A fitted model's guesses for materials that may not exist

U4O7 [P21] by ML-DFT (r2SCAN) -> bulk modulus 143 GPa
Ba3CaAu2 [P-3m1] by ML-DFT (r2SCAN) -> plasma frequency 2.40 eV